Estimates, from a fitted model

For Mn0.28Zn0.72SiN2, the room-temperature ML-estimated band-gap energy is 3.44 electron-volts. For Mn3Ni2O8, the room-temperature ML-estimated band-gap energy is 0.97 electron-volts. For Ar0.8B0.2, the room-temperature ML-estimated band-gap energy is 7.34 electron-volts. For Sr3PrNb3O12, the room-temperature ML-estimated band-gap energy is 3.93 electron-volts. For MnAl4I6F8, the room-temperature ML-estimated band-gap energy is 4.77 electron-volts. For RbAgZrTe3, the room-temperature ML-estimated band-gap energy is 0.25 electron-volts. For Ca4Mn2SnO10, the room-temperature ML-estimated band-gap energy is 3.02 electron-volts. For V4PdSe7.9S0.1 [F-43m], the room-temperature ML-estimated band-gap energy is 0.29 electron-volts.